README: all listed values are machine-learned estimates of what the stated method would give and should not be cited as calculations or measurements. Some random noise has been added.

Density functional theory with ML-estimated DFT-r2SCAN puts the segregation energy (negative when the best interface site is more stable than a site inside the semiconductor) for an interface between Hf$_5$Ge$_3$ and Si(111) containing an extra Zn atom between lattice sites (remark: an idealized interface) at -2.16 eV.
For the relaxed separation work (lower of the values for leaving the impurity on the film or on the substrate) of the CuZn(110)/FeSi-structured CoSi(110) junction incorporating F at a dose of 8.3e14 cm^-2 (remark: not checked against measurements), ML-estimated DFT-r2SCAN yields 0.31 J/m².
Going by ML-estimated DFT-HSE06, the full dissociation energy (cost of separating the cluster into a vacancy and individual dopants, all neutral) for a vacancy with one Sn and one Ge on neighbouring lattice sites in Si (silicon) should be 1.9 eV.
The value we adopt for the ML-estimated DFT-HSE06 complex binding energy (positive = bound) for neutral defects of Se on the O site complexed with interstitial Zn in cubic yttrium sesquioxide (Ia-3, No. 206) is 0.45 eV.
Entry for a vacancy–Y defect pair (V_O–Y_Zn) in zinc(II) oxide (ZnO): ML-estimated DFT-HSE06 binding energy (positive if they attract) (between neutral defects) = 0.2 eV.
At the ML-estimated DFT-HSE06 level, the binding energy (positive if they attract) (between neutral defects) for the vacancy–Ru complex (V_Al–Ru_Al) in 2H-AlN is about 1.9 eV.
The table lists the ML-estimated DFT-HSE06 interstitial binding energy (relative to the existing neutral cluster and a distant neutral interstitial, positive if bound) for the Se3V complex in diamond cubic Si (Fd-3m) with the Cu interstitial attached as about 1.8 eV.
ML-estimated r2SCAN+rVV10 predicts the interfacial work of separation for Ni(001) bonded to X2 oxyorthosilicate-structured Y$_2$SiO$_5$(-111) with Cl at a dose of 1.2e15 cm^-2 in between (remark: this method failed a lab check: a work of adhesion's change between two substrates) to be 1.09 J/m².
Result for a complex of the Fe interstitial and the Ru interstitial in zinc blende GaSb, ML-estimated DFT-HSE06 level, binding energy E<sub>b</sub> (neutral pair from neutral constituents, isolated defects minus complex): 2.0 eV.
The binding energy of the complex (energy cost of separating the pair) for neutral defects that ML-estimated DFT-HSE06 assigns to the C_Si–Co_i complex in diamond cubic silicon is 0.7 eV.
Applied to In substituting for Si at the interface that Si(001) forms with amorphous SiN$_{0.52}$O$_{1.22}$ (remark: an idealized interface; a learned potential made the glass), ML-estimated DFT-r2SCAN gives the dopant segregation energy (positive if the dopant prefers the semiconductor interior to every interface site) as -0.3 eV.
The ML-estimated DFT-r2SCAN value of the dopant segregation energy for substitutional Se on the Ge site at the boundary between Ge(001) and a film of Er$_3$Si$_5$ (remark: an idealized interface) is about -3.36 eV.
We consider WS$_2$ monolayer with substitutional Ca on the W site sitting right next to substitutional Fe on the W site, for which the ML-estimated DFT-HSE06 binding energy (separated minus paired, all defects neutral) is about 1.13 eV.
The ML-estimated DFT-r2SCAN value of the dopant segregation energy (positive if the dopant prefers the semiconductor interior to every interface site) for substitutional Bi on the Ge site placed at the amorphous HfO$_2$-on-Ge(001) interface (remark: an idealized interface; a learned potential made the glass) is -0.3 eV.
Result for a substitutional Nb impurity at the B site neighboring Na at an interstitial site in hexagonal BN, ML-estimated DFT-HSE06 level, Eb for neutral defects (energy cost of separating the pair): about 1.58 eV.
Entry for the Ir(001)/Al$_2$O$_3$(100) (β-gallia type) interface after the addition of 9.2e14 atoms/cm² of C (remark: not checked against measurements): ML-estimated DFT-r2SCAN relaxed work of separation (impurity left on the energetically preferred surface) = 0.1 J/m².
